These calculated values have been blurred a little, so none is exact

We ran approximate HSE06 hybrid DFT on Mg on Ti's site next to interstitial H in anatase TiO2 in I41/amd (remark: the host may rearrange around Mg_Ti–H_i(+2); the host may rearrange around Mg_Ti–H_i(+1)) and found that its charge-state transition level (2+/+) under the CBM is 2.53 eV.
We ran approximate HSE06 hybrid DFT on the Al–vacancy complex (Al<sub>Si</sub>–Vac<sub>Si</sub>) in 4H-SiC (remark: Al_Si–v_Si(-4) may not be converged; Al_Si–v_Si can rearrange into a lower defect) and found that its charge-state transition level (3-/4-) under the CBM is 0.14 eV.
When the C–O complex (C<sub>Al</sub>–O<sub>i</sub>) in sapphire (Al<sub>2</sub>O<sub>3</sub>) is calculated with approximate HSE06 hybrid DFT (remark: some electrons of C_Al–O_i(-5) may be the host's own; C_Al–O_i(-5) may not be converged), the charge-state transition level (3-/5-) under the CBM is 0.14 eV.
When the C–Zr complex (C<sub>O</sub>–Zr<sub>Ga</sub>) in β-Ga<sub>2</sub>O<sub>3</sub> is calculated with approximate HSE06 hybrid DFT, the charge-state transition level (+/-) under the CBM is 1.66 eV.
When the Au–H complex (Au<sub>Si</sub>–H<sub>i</sub>) in Si is calculated with approximate HSE06 hybrid DFT (remark: at or just beyond a band edge in HSE06), the charge-state transition level (2+/+) under the CBM is 1.62 eV.
We ran approximate HSE06 hybrid DFT on the Fe–Ga complex (Fe<sub>Ga</sub>–Ga<sub>i</sub>) in GaN (remark: Fe_Ga–Ga_i(+2) has rearranged away from the named sites; Fe_Ga–Ga_i(+1) has rearranged away from the named sites) and found that its charge-state transition level (2+/+) under the CBM is 1.35 eV.
We ran approximate HSE06 hybrid DFT on the Si–W complex (Si<sub>Hf</sub>–W<sub>Hf</sub>) in ordered Hf<sub>0.5</sub>Zr<sub>0.5</sub>O<sub>2</sub> in Pc (chemically ordered alloy) and found that its charge-state transition level (0/-) under the CBM is 1.51 eV.
When Mg on In's site next to a vacancy of In in bixbyite In2O3 in Ia-3 is calculated with approximate HSE06 hybrid DFT (remark: Mg_In–v_In(+2) can rearrange into a lower defect; the host may rearrange around Mg_In–v_In(+2); the host may rearrange around Mg_In–v_In(+1)), the charge-state transition level (2+/+) under the CBM is 2.19 eV.
We ran approximate HSE06 hybrid DFT on the Nb–Sr complex (Nb<sub>Hf</sub>–Sr<sub>Hf</sub>) in monoclinic HfO<sub>2</sub> (remark: the host may rearrange around Nb_Hf–Sr_Hf(+1)) and found that its charge-state transition level (+/-) under the CBM is 4.96 eV.
We ran approximate HSE06 hybrid DFT on the B–Zr complex (B<sub>Al</sub>–Zr<sub>Al</sub>) in AlN and found that its charge-state transition level (+/0) under the CBM is 1.47 eV.
When the Sn–vacancy complex (Sn<sub>Ga</sub>–Vac<sub>In</sub>) in ZnGaInO<sub>4</sub> in P2/m (chemically ordered alloy) is calculated with approximate HSE06 hybrid DFT (remark: the host may rearrange around Sn_Ga–v_In(+1); Sn_Ga–v_In(-1) can rearrange into a lower defect; Sn_Ga–v_In can rearrange into a lower defect), the charge-state transition level (+/-) under the CBM is 1.78 eV.
When Be on In's site next to P on In's site in zinc-blende InP in F-43m is calculated with approximate HSE06 hybrid DFT, the charge-state transition level (0/-) under the CBM is 0.05 eV.
We ran approximate HSE06 hybrid DFT on C on B's site next to C on B's site in BN in F-43m (remark: some electrons of C_B–C_B(-4) may be the host's own; C_B–C_B(-4) may not be converged) and found that its charge-state transition level (0/4-) under the CBM is 0.49 eV.